Estimated by a model fitted to DFT

Task: estimate the surrogate r2SCAN+rVV10 result for the NiSi2(110)/Sc2S3(001) interface (remark: this method failed a lab check: work of separation).
Answer: W_sep 0.86 J/m^2

Task: estimate the surrogate r2SCAN+rVV10 result for the TaB(001)/PtGe2(010) interface.
Answer: W_sep 3.15 J/m^2

Task: estimate the surrogate r2SCAN+rVV10 result for the Rh(100)/RbCl(100) interface (remark: this method failed a lab check: work of separation).
Answer: W_sep 0.48 J/m^2

Q: What does surrogate r2SCAN+rVV10 give for the Cr5B3(001)/FePt(001) interface?
A: The W_sep is 6.59 J/m^2.

Task: estimate the surrogate r2SCAN+rVV10 result for the HfB12(111)/TiTc(111) interface.
Answer: W_sep 5.8 J/m^2

Q: What does surrogate r2SCAN+rVV10 give for the IrO2(100)/MoP(10-11) interface?
A: The W_sep is 3.51 J/m^2.

Q: What does surrogate r2SCAN+rVV10 give for the Sr2Ge(100)/MgTi2O5(110) interface?
A: The W_sep is 1.26 J/m^2.

Task: estimate the surrogate r2SCAN+rVV10 result for the Si-terminated W5Si3(110) (W5Si3 type)/Ni(111) interface (remark: this method has passed no lab check, and failed one on pairs that react).
Answer: W_sep 4.35 J/m^2

Q: What does surrogate r2SCAN+rVV10 give for P63/mmc InGaO3(0001) on Pnna BiTaO4(010)?
A: The W_sep is 0.96 J/m^2.

Q: What does surrogate r2SCAN+rVV10 give for the TaNi2(001)/hexagonal GaN(10-10) interface (remark: this method failed a lab check: work of separation)?
A: The W_sep is 2.79 J/m^2.

Q: What does surrogate r2SCAN+rVV10 give for the W2C(101)/AuZn(110) interface?
A: The W_sep is 3.27 J/m^2.

Q: What does surrogate r2SCAN+rVV10 give for the LaRu2(100)/TmMg(110) interface?
A: The W_sep is 3.1 J/m^2.

Task: estimate the surrogate r2SCAN+rVV10 result for the WN(0001)/TlErS2(0001) interface (remark: this method failed a lab check: work of separation).
Answer: W_sep 1.18 J/m^2

Q: What does surrogate r2SCAN+rVV10 give for the TaIr3(100)/Na3OCl(100) interface (remark: this method failed a lab check: work of separation)?
A: The W_sep is 2.31 J/m^2.

Task: estimate the surrogate r2SCAN+rVV10 result for Im-3m Mo(110) on Pm-3m YbHg(111).
Answer: W_sep 2.57 J/m^2

Task: estimate the surrogate r2SCAN+rVV10 result for P4/mmm Ba2Nb5O9(001) on P4/mmm SrNb4O6(001).
Answer: W_sep 2.65 J/m^2

Q: What does surrogate r2SCAN+rVV10 give for Bi(0001) on V2C(110) (ζ-Fe2N structure) (remark: this method has passed no lab check, and failed one on pairs that react)?
A: The W_sep is 2.04 J/m^2.

Task: estimate the surrogate r2SCAN+rVV10 result for the RuS2(100)/AgCuS(010) interface.
Answer: W_sep 1.17 J/m^2

Q: What does surrogate r2SCAN+rVV10 give for Fm-3m Rh(111) on Pa-3 SrN2O6(111) (remark: this method failed a lab check: work of separation)?
A: The W_sep is 0.63 J/m^2.

Q: What does surrogate r2SCAN+rVV10 give for the HfB2(11-20)/YGe3(010) interface?
A: The W_sep is 3.16 J/m^2.

Q: What does surrogate r2SCAN+rVV10 give for the FeRh(100)/GaP(100) interface (remark: this method failed a lab check: work of separation)?
A: The W_sep is 2.81 J/m^2.

Task: estimate the surrogate r2SCAN+rVV10 result for the TmAu(110)/Mo3B2(201) interface.
Answer: W_sep 3.29 J/m^2

Task: estimate the surrogate r2SCAN+rVV10 result for the Dy(10-10)/TiO2(101) (P42/mnm) interface (remark: this method failed a lab check: work of separation).
Answer: W_sep 2.96 J/m^2

Task: estimate the surrogate r2SCAN+rVV10 result for Imm2 Cu2GeTe3(010) on R-3m Th3N4(0001) (remark: this method failed a lab check: work of separation).
Answer: W_sep 0.85 J/m^2